Estimated by a model fitted to DFT

Zr (0001) coating on Sr2TiO4 (001) by ML-r2SCAN+rVV10 (remark: this method failed a lab check: a work of adhesion's change between two substrates) -> work of separation 1.86 J/m²
I4/mcm Zr2Ni (101)/R-3m PdCoO2 (01-12) stack by ML-r2SCAN+rVV10 -> work of separation 4.07 J/m²
Fm-3m Ir (110)/Pm-3m PrMg (111) stack by ML-r2SCAN+rVV10 -> work of separation 4.43 J/m²
Pm-3m ScAl3 (110)/Fm-3m Pd (111) stack by ML-r2SCAN+rVV10 -> work of separation 4.34 J/m²